Machine-learning estimates for possibly hypothetical materials (not calculations)

According to ML-r²SCAN with HSE06 band edges, Li replacing Sr in orthorhombic strontium zinc oxide (#62) (remark: further charges may be stable) has a transition level above valence band (+1/0) of 0.39 eV. According to ML-r²SCAN, the (110) facet of cubic YVFe4 (#216) has a work function of 3.64 eV. At the ML-r²SCAN+rVV10 level, amorphous Ti77Zn15Ta8 oxide (remark: a learned potential made the glass) shows a Young's modulus of 118 GPa. According to ML-r²SCAN+rVV10, amorphous Si53Ca27K20 oxide (remark: a learned potential made the glass) has a Young's modulus of 54 GPa. According to ML-r²SCAN, monoclinic RbLuW2O8 (#5) has a static dielectric constant of 13.2. According to ML-r²SCAN+rVV10, the (103) surface of CdAl4As4Te (I-4) has an ionization energy of 5.49 eV. At the ML-r²SCAN with HSE06 band edges level, VP on InGaP2(001) (remark: this method failed a lab check) shows an electron barrier of 0.90 eV. At the ML-HSEsol level, monoclinic Cs16Hg7ZnF8Br24 (#8) shows a formation energy of -1.65 eV/atom. According to ML-r²SCAN+rVV10, Na(110) on TiO2(001) (brookite structure) (remark: this method failed a lab check) has a work of separation of 1.25 J/m². At the ML-r²SCAN level, tetragonal Cu2NbO4F (#129) (remark: without LO-TO splitting) shows a highest zone-center phonon frequency of 853 cm-1. At the ML-r²SCAN+rVV10 level, the (201) surface of Cs4Y2O5 (C2/m) shows a surface energy of 0.40 J/m2. According to ML-DD-RSH-CAM with spin-orbit coupling, monoclinic AgBiCu23As7S32 (#8) has an estimated band gap of 0.96 eV. At the ML-BEEF-vdW, on RPBE's structures level, the (010) surface of SrZr2Sb (Cmcm) shows an adsorption energy of H by BEEF-vdW of -0.04 eV. At the ML-r²SCAN+U level, the (001) facet of tetragonal Mn(NH2)2 (#137) shows a surface energy of 0.12 J/m2. At the ML-r²SCAN+rVV10 level, triclinic C15H12N2OS (#2) shows an estimated band gap of 2.61 eV. According to an ML model of the study of adsorption in HSE06 (starting from r²SCAN+rVV10's structures), the (001) surface of SrCaAgTe3 (Cmcm) has an adsorption energy of S by HSE06 of 0.07 eV. According to an ML model of the study of adsorption in HSE06 (starting from r²SCAN's structures), the (110) facet of orthorhombic Zr15WC16 (#65) has an adsorption energy of H by HSE06 of -1.04 eV. At the ML-r²SCAN+rVV10 with HSE06 band edges level, the AgMg (110)/MgSiN2 (100) interface shows an electron barrier of 3.09 eV. At the ML-r²SCAN level, tetragonal CaPd2Rh2 (#139) shows a plasma frequency of 4.32 eV. According to ML-r²SCAN, ZnS (001) covered by Ni4B3 has an interface energy of 1.54 J/m². According to ML-RPBE, the (001) surface of Pd5Te7 (C2/m) has a surface energy of 0.07 J/m2. According to ML-r²SCAN+rVV10, P63/mmc LiNbO2(0001) on P42/mnm SnO2(100) (remark: this method failed a lab check) has a work of separation of 1.20 J/m². At the ML-r²SCAN+rVV10 with HSE06 band edges level, the SiC (110) (F-43m)/Cu3VS4 (110) (P-43m) interface shows a valence offset (film less substrate) of -0.34 eV. According to ML-r²SCAN, the (11-20) facet of rhombohedral Ba6N2S3 (#167) has an ionization energy of 2.80 eV.